Surrogate-model predictions

wurtzite GaN (space group P63mc), Fe on Ga's site next to Se on N's site | ML-predicted HSE06 | pairing energy (Fe_Ga⁰ + Se_N⁺ -> (Fe_Ga-Se_N)⁺, isolated defects minus complex): 0.14 eV
HfO2 (space group P21/c), In migration by the interstitial mechanism, monoclinic, charge +1 | ML-predicted r2SCAN | migration barrier: 2.37 eV
diamond cubic silicon (space group Fd3̄m), substitutional Pd dopant complexed with a substitutional Se dopant | estimated HSE06 (remark: shallow levels aren't counted) | charge-state transition level (2+/+) referenced to the VBM: 0.26 eV
4H-silicon carbide (space group P6₃mc), antisite Si on the C sublattice complexed with Cr in an interstitial position | ML-HSE06 | pairing energy (neutral defects, isolated defects minus complex): 0.6 eV
cubic diamond (carbon), substitutional Zr dopant complexed with H in an interstitial position | surrogate HSE06 | pairing energy (Zr_C⁰ + Hᵢ⁰ -> (Zr_C-Hᵢ)⁰, isolated defects minus complex): 0.2 eV
InGaZnO4 (space group P2/m), Be on Ga's site next to Se on O's site, an ordered alloy | estimated HSE06 (remark: shallow levels aren't counted) | charge-state transition level (+/0) referenced to the VBM: 1.41 eV
α-germanium, substitutional As dopant complexed with Li in an interstitial position | surrogate HSE06 | pairing energy (Fermi level at the conduction band minimum, isolated defects minus complex): 0.05 eV
alpha-quartz silica (space group P3₂21), K atom occupying a Si lattice site complexed with a Si vacancy | ML-predicted HSE06 | pairing energy (K_Si²⁻ + V_Si⁰ -> (K_Si-V_Si)²⁻, isolated defects minus complex): 4.08 eV
zircon-type hafnium silicate, Mo hopping between interstitial positions, charge state +3 | ML-estimated r2SCAN | migration barrier: 0.88 eV
wurtzite aluminum nitride, vacancy-mediated Cl diffusion on the N sublattice, charge state +1 | ML-predicted r2SCAN | migration barrier: 5.12 eV
c-boron nitride, Ba atom occupying a B lattice site complexed with a La atom occupying a B lattice site | ML-HSE06 | pairing energy (Ba_B⁰ + La_B⁰ -> (Ba_B-La_B)⁰, isolated defects minus complex): 1.06 eV
monoclinic zirconia, W hopping between interstitial positions, charge state +1 | estimated HSE06 | migration barrier: 2.95 eV
zinc-blende GaAs (space group F-43m), S on As's site next to interstitial Ni | ML-estimated HSE06 | pairing energy (neutral defects, isolated defects minus complex): 0.09 eV
sapphire (alumina), Sc atom occupying an Al lattice site complexed with K in an interstitial position | ML-estimated HSE06 | pairing energy (neutral defects, isolated defects minus complex): 1.09 eV
rutile SnO2 (space group P42/mnm), C on O's site next to interstitial Cr | ML-estimated HSE06 (remark: shallow levels aren't counted) | charge-state transition level (5+/4+) referenced to the VBM: 0.86 eV
ordered Hf₀.₅Zr₀.₅O₂ (space group Pc), In atom occupying a Hf lattice site complexed with a Zn atom occupying a Hf lattice site, modeled as an ordered alloy | estimated HSE06 | pairing energy (In_Hf⁻ + Zn_Hf²⁻ -> (In_Hf-Zn_Hf)³⁻, isolated defects minus complex): -0.18 eV
rutile germanium dioxide (space group P4₂/mnm), Fe atom occupying a Ge lattice site complexed with Na in an interstitial position | ML-estimated HSE06 | pairing energy (neutral defects, isolated defects minus complex): 2.99 eV
CuAu-I ordered InGaAs2 (space group P-4m2), Fe on In's site next to Si on Ga's site, an ordered alloy | ML-HSE06 | pairing energy (neutral defects, isolated defects minus complex): 0.53 eV
zinc blende indium phosphide, Ag atom occupying an In lattice site complexed with a Ge atom occupying an In lattice site | ML-HSE06 | pairing energy (Ag_In⁻ + Ge_In⁺ -> (Ag_In-Ge_In)⁰, isolated defects minus complex): 0.4 eV